- MnSi on SiGe(110): ML-r²SCAN with HSE06 band edges (remark: this method failed a lab check) electron barrier 0.64 eV
- AuGa on InP(110): ML-r²SCAN with HSE06 band edges (remark: this method failed a lab check) electron barrier 0.45 eV
- LaRu2 on β-Ga2O3(010): ML-r²SCAN with HSE06 band edges (remark: this method failed a lab check) electron barrier 0.22 eV
- Ti3Pd5 deposited on AlN(0001): ML-r²SCAN with HSE06 band edges (remark: this method failed a lab check) electron barrier 2.85 eV
- TiRh3 deposited on Si(110), with Ge segregated at the interface: ML-r²SCAN with HSE06 band edges (remark: this method failed a lab check) electron barrier 0.63 eV
- Ni5Ga3 deposited on AlAs(110): ML-r²SCAN with HSE06 band edges (remark: this method failed a lab check) electron barrier 0.81 eV
- Li on β-Ga2O3(010): ML-r²SCAN with HSE06 band edges (remark: this method failed a lab check) electron barrier -0.07 eV
- NbB deposited on β-Ga2O3(-201): ML-r²SCAN with HSE06 band edges (remark: this method failed a lab check) electron barrier -0.07 eV
- YPt2 on O-terminated diamond(001): ML-r²SCAN with HSE06 band edges (remark: this method failed a lab check) electron barrier 4.16 eV
- Rh2Si deposited on diamond(110): ML-r²SCAN with HSE06 band edges (remark: this method failed a lab check) electron barrier 4.32 eV
- NbIr on β-Ga2O3(100): ML-r²SCAN with HSE06 band edges (remark: this method failed a lab check) electron barrier 0.34 eV
- Gd3Si5 deposited on ZnO(000-1): ML-r²SCAN with HSE06 band edges (remark: this method failed a lab check; 4f levels left out) electron barrier -0.20 eV